Calculated results with some random noise added

## wurtzite gallium(III) nitride [P63mc], V_Ga-mediated Ti_Ga diffusion, q = -2
approximate r²SCAN results
migration barrier within the (0 0 1) plane: 1.87 eV

## wurtzite aluminum nitride, substitutional magnesium impurity at the aluminum site neighboring a substitutional gallium impurity at the aluminum site
approximate HSE results
acceptor ionization energy (0/-): 0.74 eV

## θ-Al2O3 [C2/m], N on O's site next to Si on Al's site
approximate HSE results
(+/0) donor level above the valence band: 1.55 eV

## β-gallium(III) oxide, substitutional calcium impurity at the gallium site neighboring a substitutional carbon impurity at the oxygen site
approximate HSE results
E_b (positive means attraction) for (C_O–Ca_Ga)^{0} from C_O^{+} + Ca_Ga^{-}: 1.03 eV

## hexagonal boron nitride [P63/mmc], sulfur interstitial migration, q = -2
approximate HSE results
migration barrier within the (0 0 1) plane: 1.51 eV

## zinc-blende gallium(III) phosphide, gallium vacancy neighboring a substitutional sulfur impurity at the phosphorus site
approximate HSE results
remark: at or just beyond a band edge in HSE06
(+/0) donor level above the valence band: 0.2 eV

## ordered Hf0.5Zr0.5O2 [Pc], zirconium vacancy neighboring a substitutional tantalum impurity at the hafnium site, long-range-ordered alloy
approximate HSE results
remark: the host may rearrange around Ta_Hf–v_Zr(0); Ta_Hf–v_Zr can rearrange into a lower defect
(0/-) acceptor level below the conduction band: 3.57 eV

## Y3Al5O12 [Ia-3d], P migration by the interstitial mechanism, garnet, charge +5
approximate HSE results
barrier to long-range migration in three dimensions: 2.67 eV

## bcc niobium metal [Im-3m], V_Nb-mediated Au_Nb diffusion
approximate r²SCAN results
barrier to long-range migration in three dimensions: 1.19 eV

## rutile germania [P42/mnm], V_O-mediated C_O diffusion, q = 0, unpaired electrons: 2
approximate r²SCAN results
remark: In HSE06 the form with 0 unpaired electrons is 0.08 eV lower, and its own barrier is 2.84 eV
barrier to long-range migration in three dimensions: 2.6 eV

## zinc-blende gallium(III) arsenide [F-43m], gallium on the arsenic site neighboring a substitutional carbon impurity at the arsenic site
approximate HSE results
E_b (positive means attraction) for (C_As–Ga_As)^{2-} from C_As^{-} + Ga_As^{-}: -0.24 eV

## cubic yttria [Ia-3], hydrogen interstitial neighboring a substitutional calcium impurity at the yttrium site
approximate HSE results
E_b (positive means attraction) for (Ca_Y–H_i)^{0} from Ca_Y^{-} + H_i^{+}: 0.39 eV

## anatase titania [I41/amd], titanium vacancy neighboring an oxygen vacancy
approximate HSE results
remark: the host may rearrange around v_O–v_Ti(+2); a lower state of v_O–v_Ti(+2) may be missing; the host may rearrange around v_Ti(0)
E_b (positive means attraction) for (V_O–V_Ti)^{2+} from V_O^{2+} + V_Ti^{0}: 0.41 eV

## hafnium orthosilicate [I41/amd], silicon vacancy neighboring a substitutional phosphorus impurity at the silicon site
approximate HSE results
remark: P_Si–v_Si(-3) may not be converged; P_Si–v_Si(-5) has rearranged away from the named sites; P_Si–v_Si(-5) may not be converged; P_Si–v_Si can rearrange into a lower defect
(3-/5-) transition level above the valence band: 6.84 eV

## hexagonal lanthana, substitutional strontium impurity at the lanthanum site neighboring a substitutional nitrogen impurity at the oxygen site
approximate HSE results
remark: N_O–Sr_La(+6) may not be converged; the host may rearrange around N_O(+7); N_O(+7) may not be converged
E_b (positive means attraction) for (N_O–Sr_La)^{6+} from N_O^{7+} + Sr_La^{-}: 1.15 eV

## β-silicon carbide, substitutional boron impurity at the silicon site neighboring a substitutional aluminum impurity at the silicon site
approximate HSE results
E_b (positive means attraction) for (Al_Si–B_Si)^{-} from Al_Si^{-} + B_Si^{0}: 0.3 eV

## zinc-blende ZnSe [F-43m], germanium interstitial migration, q = 0
approximate r²SCAN results
barrier to long-range migration in three dimensions: 0.94 eV

## zincite (zinc(II) oxide), substitutional tin impurity at the zinc site neighboring a substitutional lithium impurity at the zinc site
approximate HSE results
remark: Li_Zn probably holds its hole too weakly here
E_b (positive means attraction) for E_F = E_v + E_g/2: 1.4 eV

## Si2N2O [Cmc21], Al on Si's site next to P on Si's site
approximate HSE results
(+/0) donor level above the valence band: 0.07 eV

## CaF2 [Fm-3m], Pt migration by the interstitial mechanism, fluorite-type, charge 0
approximate HSE results
barrier to long-range migration in three dimensions: 1.04 eV

## monoclinic zirconium dioxide [P21/c], substitutional strontium impurity at the zirconium site neighboring a substitutional niobium impurity at the zirconium site
approximate HSE results
(2-/3-) triple acceptor level above the valence band: 5.07 eV

## InP [F-43m], Ca migration by the vacancy mechanism, zinc-blende, on In's site, paired with a vacancy of In, charge -4
approximate r²SCAN results
remark: The guest and the vacancy have formal charges of one sign, so they may repel, and be kept together only by the definition
barrier to long-range migration in three dimensions: 1.53 eV

## cubic scandia [Ia-3], hydrogen interstitial neighboring a substitutional silicon impurity at the scandium site
approximate HSE results
E_b (positive means attraction) for n-type limit, E_F = E_c: -0.39 eV

## zinc-blende Si0.5Ge0.5, substitutional carbon impurity at the silicon site neighboring a substitutional boron impurity at the silicon site, long-range-ordered alloy
approximate HSE results
remark: B_Si–C_Si(-1) can rearrange into a lower defect; B_Si(-1) can rearrange into a lower defect; C_Si(0) can rearrange into a lower defect
E_b (positive means attraction) for neutral defects: -0.24 eV